Estimated by a model fitted to DFT

ML-estimated r²SCAN+rVV10 predicts that NiSb(10-10) (P63/mmc) grown on BN(0001) (P63/mmc) (remark: this method failed a lab check: work of separation) has an interfacial work of separation of 0.3 J m⁻².
ML-estimated r²SCAN+rVV10 gives TiH2(112) (I4/mmm) grown on Au(110) (Fm-3m) an interfacial work of separation of 2.1 J m⁻².
ML-estimated r²SCAN+rVV10 predicts that BaTiO3(210) (P4mm) grown on Ge(110) (Fd-3m) has an interfacial work of separation of 0.9 J m⁻².
ML-estimated r²SCAN+rVV10 gives Sn(110) (I41/amd) grown on HfO2(100) (P42/nmc) (remark: this method failed a lab check: work of separation) an interfacial work of separation of 0.8 J m⁻².
ML-estimated r²SCAN+rVV10 gives Pnma NiGe(101) on P-421m BaTe3(100) (remark: this method failed a lab check: work of separation) an interfacial work of separation of 1.3 J m⁻².
ML-estimated r²SCAN+rVV10 predicts that ErMg(100) (Pm-3m) grown on SnSb2Te4(0001) (R-3m) (remark: this method failed a lab check: work of separation) has an interfacial work of separation of 2.5 J m⁻².
ML-estimated r²SCAN+rVV10 predicts that Cu(111) (Fm-3m) grown on SrGa2Te4(010) (Cccm) (remark: this method failed a lab check: work of separation) has an interfacial work of separation of 0.8 J m⁻².
ML-estimated r²SCAN+rVV10 predicts that Pm-3n Mo3Ge(111) on Fd-3m TiW(111) [bcc (111)] has an interfacial work of separation of 4.7 J m⁻².
ML-estimated r²SCAN+rVV10 gives YGa2(0001) (P6/mmm) grown on MoN(11-20) (P63mc) an interfacial work of separation of 3.1 J m⁻².
ML-estimated r²SCAN+rVV10 gives ZrB12(100) (Fm-3m) grown on Rh(100) (Fm-3m) an interfacial work of separation of 5.4 J m⁻².
ML-estimated r²SCAN+rVV10 gives Fm-3m Cu(110) on F-43m TbNiSb(110) (remark: this method failed a lab check: work of separation) an interfacial work of separation of 2.5 J m⁻².
ML-estimated r²SCAN+rVV10 gives Pb(111) (Fm-3m) grown on SrMg2Bi2(0001) (P-3m1) (remark: this method failed a lab check: work of separation) an interfacial work of separation of 0.7 J m⁻².